Estimated by a model fitted to DFT

We ran ML-estimated r²SCAN+rVV10 on Na3OCl(100) grown on silver aluminum selenide (101) and found that its work of separation is 1.11 J/m².

We ran ML-estimated r²SCAN+rVV10 on beryllium oxide (10-10) grown on thulium oxyiodide (001) and found that its work of separation is 0.27 J/m².

When calcium(111) grown on zirconium monotelluride (10-10) is calculated with ML-estimated r²SCAN+rVV10, the work of separation is 1.33 J/m².

When Fm-3m Al(111) on I-42d CuBSe2(110) is calculated with ML-estimated r²SCAN+rVV10 (remark: this method failed a lab check: work of separation), the work of separation is 0.69 J/m².

We ran ML-estimated r²SCAN+rVV10 on barium sulfide (100) grown on MgO2H2(0001) and found that its work of separation is 0.5 J/m².

When the palladium silicide (11−21) (Fe2P structure)/scandium(0001) interface is calculated with ML-estimated r²SCAN+rVV10 (remark: this method has passed no lab check, and failed one on pairs that react), the work of separation is 3.73 J/m².

When monoclinic alumina(100) grown on magnesium aluminate (111) is calculated with ML-estimated r²SCAN+rVV10, the work of separation is 1.73 J/m².

When Nb5Se4(100) grown on NbAu2(10-11) is calculated with ML-estimated r²SCAN+rVV10, the work of separation is 1.44 J/m².

When Nb3Au(100) grown on VRh3(100) is calculated with ML-estimated r²SCAN+rVV10, the work of separation is 5.21 J/m².

When Im-3m Na(100) on R-3c AlF3(11-20) is calculated with ML-estimated r²SCAN+rVV10 (remark: this method failed a lab check: work of separation), the work of separation is 0.71 J/m².

When LaMg(110) grown on LaCuO2(11-20) is calculated with ML-estimated r²SCAN+rVV10 (remark: this method failed a lab check: work of separation), the work of separation is 1.39 J/m².

We ran ML-estimated r²SCAN+rVV10 on Mo2GaC(0001) grown on strontium dialuminate (100) (remark: this method failed a lab check: work of separation) and found that its work of separation is 1.78 J/m².

We ran ML-estimated r²SCAN+rVV10 on Cmcm HfGe2(001) on Fm-3m HgPo(110) and found that its work of separation is 1.26 J/m².

When titanium hydride (101) grown on pentatungsten trisilicide (101) is calculated with ML-estimated r²SCAN+rVV10, the work of separation is 2.99 J/m².

We ran ML-estimated r²SCAN+rVV10 on Cmcm CrB(111) on P-1 HfZrO4(101) [baddeleyite (-101)] (remark: this method failed a lab check: work of separation) and found that its work of separation is 1.89 J/m².

We ran ML-estimated r²SCAN+rVV10 on TiGa3(112) grown on lanthanum dihydride (110) and found that its work of separation is 1.54 J/m².

When P6422 TaSi2(0001) on R-3m Pt3Te4(0001) is calculated with ML-estimated r²SCAN+rVV10, the work of separation is 1.32 J/m².

We ran ML-estimated r²SCAN+rVV10 on scandium arsenide (100) grown on TaRuSb(100) (remark: this method failed a lab check: work of separation) and found that its work of separation is 1.7 J/m².

We ran ML-estimated r²SCAN+rVV10 on P4mm PbTiO3(100) on R-3m Ca2PI(10-14) and found that its work of separation is 1.03 J/m².

We ran ML-estimated r²SCAN+rVV10 on magnesium tantalate (100) grown on ruthenium ditelluride (100) and found that its work of separation is 0.58 J/m².

We ran ML-estimated r²SCAN+rVV10 on P-3m1 Ta2C(01-11) on Fm-3m VH2(111) and found that its work of separation is 3.1 J/m².

When tantalum diboride (0001) grown on dicobalt boride (101) is calculated with ML-estimated r²SCAN+rVV10, the work of separation is 5.31 J/m².

We ran ML-estimated r²SCAN+rVV10 on Pm-3m FeRh(110) on P2/c ScTaO4(110) (remark: this method failed a lab check: work of separation) and found that its work of separation is 1.36 J/m².

When CuAl(10-1) grown on Bi2OS2(001) is calculated with ML-estimated r²SCAN+rVV10 (remark: this method failed a lab check: work of separation), the work of separation is 0.97 J/m².

We ran ML-estimated r²SCAN+rVV10 on Hf2Te(001) grown on trigonal lanthanum oxide (01-11) (remark: this method failed a lab check: work of separation) and found that its work of separation is 1.29 J/m².

When platinum(111) grown on LiPd(10-11) is calculated with ML-estimated r²SCAN+rVV10, the work of separation is 3.48 J/m².

We ran ML-estimated r²SCAN+rVV10 on niobium arsenide (103) grown on monoclinic alumina(100) (remark: this method failed a lab check: work of separation) and found that its work of separation is 0.37 J/m².

When Pt5Se4(001) grown on scandium digermanide (010) is calculated with ML-estimated r²SCAN+rVV10, the work of separation is 2.26 J/m².

When P6322 Ni3N(10-11) on I4/mmm OsAl2(101) is calculated with ML-estimated r²SCAN+rVV10 (remark: this method failed a lab check: work of separation), the work of separation is 4.82 J/m².

When Ta5B6(010) grown on ε-GaSe(0001) is calculated with ML-estimated r²SCAN+rVV10 (remark: this method failed a lab check: work of separation), the work of separation is 0.54 J/m².

When yttrium monosilicide (010) grown on niobium(110) is calculated with ML-estimated r²SCAN+rVV10, the work of separation is 2.28 J/m².

When I41/amd Mo2N(101) on Fm-3m ThGe(100) is calculated with ML-estimated r²SCAN+rVV10, the work of separation is 3.7 J/m².